Surrogate-model predictions

Crystal & Space group & Case & Theory & Remark & Ε(+1/0) referenced to the valence band edge [eV] \\
\hline
4H-SiC & P63mc & one Sb atom in place of a host Si atom with the F-on-C substitution as its nearest neighbour & estimated HSE06 & shallow levels aren't counted & 2.4 \\